Provenance: each value below was estimated by a machine-learned model emulating the named method, and none was calculated or measured. Some random noise has been added.

The predicted segregation energy per dopant atom for an extra niobium atom between lattice sites at the interface of SiGe(100) with an overlayer of Pd2Ge (remark: an idealized interface), using ML-predicted r²SCAN, is about -1.9 eV.
Using ML-predicted r²SCAN+rVV10, we find that the relaxed work of separation for Ru(0001) bonded to rock salt-type LiF(001) with 5.8 atoms/nm² of nitrogen in between (remark: this method failed a lab check: a work of adhesion's change between two substrates) is 0.40 J/m^2.
If you need the association energy (neutral pair from neutral constituents, positive if bound) for Ca_{Si}–Ru_{i} in diamond cubic silicon (#227), ML-predicted HSE gives 2.6 eV.
ML-predicted r²SCAN+rVV10 | a layer of Pb(111) on a substrate of β-YF3-type YF3(111) with 4.2 atoms/nm² of nitrogen sandwiched between them (remark: this method failed a lab check: a work of adhesion's change between two substrates) | separation energy per unit area (after relaxation, impurity kept on the side that minimizes the energy) | 0.87 J/m^2
Question: For Al on Ge's site next to interstitial Ta in diamond-cubic Ge (Fd-3m), what is the complex binding energy (neutral defects, energy cost of separating the pair) in ML-predicted HSE? Answer: 1.19 eV.
Here the film-substrate work of separation (including relaxation, with the impurity remaining on the surface where it is more stable) for Sn(100) in contact with Si-ended 312 MAX-type Ti3SiC2(0001) across an interface containing chlorine impurities at 9.2e14 cm⁻² (remark: this method has passed no lab check, and failed one on pairs that react) is given by ML-predicted r²SCAN+rVV10 as 0.3 J/m^2.
Entry for Al-ended 211 MAX-type Ti2AlC(0001) covered first with fluorine at 0.86 monolayer coverage and then with Ti(0001) (remark: not checked against measurements): ML-predicted r²SCAN interfacial work of separation (both surfaces relaxed, impurity retained by the one that binds it more strongly) = 0.1 J/m^2.
The ML-predicted HSE number for the interstitial trapping energy of an extra niobium atom between lattice sites added to the vacancy-dopant cluster S3V in diamond-cubic Ge (Fd-3m) (remark: all defects neutral) is 2.42 eV.
Next is one gallium atom in place of a host Ge atom at the Ge(110) face beneath a layer of YSi (CrB type) (remark: an idealized interface), where ML-predicted r²SCAN puts the energy of segregation (dopant at the optimal interface site minus dopant in the semiconductor) at -0.58 eV.
Checked the ML-predicted r²SCAN+rVV10 relaxed adhesion energy (work per area to split the interface, minimized over which surface keeps the impurity) for rock salt-type VC(001) covered first with hydrogen at a coverage of 0.92 ML and then with RuAl(110) (remark: this method has passed no lab check, and failed one on pairs that react) and got 0.9 J/m^2.
The value we adopt for the ML-predicted r²SCAN+rVV10 impurity-modified work of separation of the Cr(110)/sinoite-type Si2N2O(010) stack with phosphorus at an areal density of 5.8 nm^-2 between the layers (remark: this method failed its lab check) is 1.00 J/m^2.
With the ML-predicted r²SCAN functional, the segregation energy (energy change on moving the dopant from inside the semiconductor to its most stable interface site) for one cobalt atom in an interstitial position at the interface of SiGe(100) with an overlayer of Sb (remark: an idealized interface) works out to -1.5 eV.
If ML-predicted HSE is used for Te on S's site next to vanadium on W's site in 2H-WS2 (P63/mmc), the resulting E_b (neutral defects, energy released on pairing) is 0.4 eV.
Estimated interfacial work of separation for rutile-type SnO2(101) coated with Sn(100), with magnesium at an areal density of 4.6 nm^-2 at the boundary (remark: not checked against measurements) (ML-predicted r²SCAN): 0.6 J/m^2.
For a Sr substitutional complexed with a Na substitutional in diamond-cubic Ge, the binding energy (energy cost of separating the pair) for neutral defects at the ML-predicted HSE level of theory is 3.00 eV.
The short answer is that the ML-predicted HSE complex binding energy (neutral pair from neutral constituents, positive if bound) for a pair made of a bismuth atom occupying a zinc lattice site and interstitial copper in B4 ZnO is 0.4 eV.
The ML-predicted r²SCAN+rVV10 number for the work of separation (relaxed separated slabs minus the joined interface, per unit area, with the impurity on its preferred side) of Pd(001) on In2O3(110) (bixbyite type) with phosphorus at a coverage of 1.11 ML trapped beneath the film (remark: this method failed a lab check: a work of adhesion's change between two substrates) is about 1.5 J/m^2.
For the dopant segregation energy for the chlorine interstitial located at the Ge(111)/NbO boundary (remark: an idealized interface), the ML-predicted r²SCAN value is -3.94 eV.
